KCuO in I4/mmm, (001) surface plane, from the bulk band edges by ML-HSE06 → conduction band minimum below the vacuum level 1.38 eV
MgRh2O4 in Pmmn, (001) surface, from the bulk band edges by ML-r²SCAN → conduction band minimum below the vacuum level 3.60 eV
La₃BeSbS₇ in P6₃, (303̄1) surface plane, from the bulk band edges by ML-HSE06 → conduction band minimum below the vacuum level 2.83 eV
Au₄Sm₂S₉ in Pnma, (101) surface plane, from the bulk band edges by ML-HSE06 (remark: 4f levels left out) → conduction band minimum below the vacuum level 4.65 eV
Lu₄O₂NH₅ in P4̄2m, (100) surface plane, from the bulk band edges by ML-r²SCAN → conduction band minimum below the vacuum level 1.85 eV
EuBi₂O₄Cl in P4/mmm, (114) surface plane, from the bulk band edges by ML-HSE06 → conduction band minimum below the vacuum level 4.21 eV
Mg₃TeO₆ in R3̄, (0001) surface plane, from the bulk band edges by ML-HSE06 → conduction band minimum below the vacuum level 1.85 eV
ordered AlGe₀.₇₅Si₀.₂₅SbO₆ in Cmm2, (021) surface plane, from the bulk band edges by ML-HSE06 → conduction band minimum below the vacuum level 5.06 eV
Ba₃YCoS₆ in P1, (011̄) surface plane, from the bulk band edges by ML-r²SCAN+rVV10 → conduction band minimum below the vacuum level 3.60 eV
Fr₄Cs₂Ge₃Sb₄As₂ in P2₁, (001) surface plane, from the bulk band edges by ML-HSE06 → conduction band minimum below the vacuum level 1.28 eV
Ag₂TiTe₃ in C2/m, (021) surface plane, from the bulk band edges by ML-r²SCAN+rVV10 → conduction band minimum below the vacuum level 4.72 eV
Al4C3 in R-3m, (0001) surface, from the bulk band edges by ML-r²SCAN → conduction band minimum below the vacuum level 2.55 eV
AgCd2AlTe4 in I-42m, (101) surface, from the bulk band edges by ML-HSE06 → conduction band minimum below the vacuum level 3.87 eV
Mg₅Ag₆Sn₃Te₁₂Se₂ in P4̄2m, (113) surface plane, from the bulk band edges by ML-r²SCAN+rVV10 → conduction band minimum below the vacuum level 5.01 eV
Ca₃Sc₂Te₆ in R3̄m, (0001) surface plane, from the bulk band edges by ML-r²SCAN+rVV10 → conduction band minimum below the vacuum level 4.60 eV
ordered Ba₀.₅Sr₀.₅AgSF in P4mm, (100) surface plane, from the bulk band edges by ML-r²SCAN → conduction band minimum below the vacuum level 2.56 eV
BeF₂ in I4/mcm, (321) surface plane, from the bulk band edges by ML-r²SCAN → conduction band minimum below the vacuum level 2.05 eV
Sr₃VSb₃ in P2₁/c, (111) surface plane, from the bulk band edges by ML-HSE06 → conduction band minimum below the vacuum level 2.70 eV
CuAsSe₂ in Pnma, (111) surface plane, from the bulk band edges by ML-HSE06 → conduction band minimum below the vacuum level 4.27 eV
Li₂Ba₂CeO₅ in C2/m, (201̄) surface plane, from the bulk band edges by ML-r²SCAN → conduction band minimum below the vacuum level 1.37 eV
Ca4Nb2O7 in Cmce, (100) surface, from the bulk band edges by ML-HSE06 → conduction band minimum below the vacuum level 0.98 eV
NaCl-type KH, (111) surface plane, from the bulk band edges by ML-HSE06 → conduction band minimum below the vacuum level -0.34 eV
Na₅(PO₄)Te in P4/nmm, (101) surface plane, from the bulk band edges by ML-HSE06 → conduction band minimum below the vacuum level 0.74 eV
LaNb7Al15O38 in P3112, (2-1-14) surface, from the bulk band edges by ML-r²SCAN → conduction band minimum below the vacuum level 3.59 eV